## tetragonal GaMo₄Se₅ (I4/mmm)
ML-r²SCAN results
formation energy: -0.4 eV per atom

## Ca5Sc2Ti2O11F2 (I4/mmm), (101) surface
ML-r²SCAN results
ionization potential: 5.4 eV

## amorphous Si₀.₅₆Mg₀.₄₄O₀.₇₈N₀.₅₂
ML-r²SCAN results
remark: a learned potential made the glass
formation energy: -2.1 eV/atom

## SrLa5Zn4P4Rh7 (P4/mmm), (101) surface
ML-r²SCAN results
surface energy: 1.2 J/m²

## cubic Pr₁₂Pt₆Pb (Im-3)
ML-r2SCAN+rVV10 results
shear modulus: 19 GPa

## amorphous Zr₇₉Zn₂₁
ML-r²SCAN results
remark: a learned potential made the glass; the modulus is about 15% above a fully relaxed glass's
Young's modulus: 71 GPa

## amorphous HfO₂-TiO₂-La₂O₃ (molar ratio 87:9.3:3.6)
ML-r2SCAN+rVV10 results
remark: a learned potential made the glass
density: 8.8 g/cm³

## monoclinic Cu₂SnPS₄F (P2), (010)-oriented surface
ML-r2SCAN+rVV10 results
ionization potential: 5.3 eV

## Mg2SeS (P-4m2)
ML-r²SCAN results
hole mass: 1.3 m_e

## monoclinic Rb₄NpReO₈ (C2/m), interstitial O (Oᵢ) diffusion, ion charge: -2, path: the easiest
ML-r2SCAN on a learned potential's paths results
migration barrier: 0.9 eV

## orthorhombic La₃PdSn₃ (Imm2)
ML-r²SCAN results
predicted band gap: 0.0 eV

## tetragonal Tl₂ZnSnS₄ (I-42m), (001)-oriented surface, from the bulk band edges
ML-HSE results
ionization potential: 4.8 eV